Calculated results with some random noise added

Calculations on H in an interstitial position next to substitutional Ge on the Ga site in wurtzite GaN (P63mc) with approximate HSE06 yield a charge-state transition level (0/+2) under the CBM of 1.03 eV.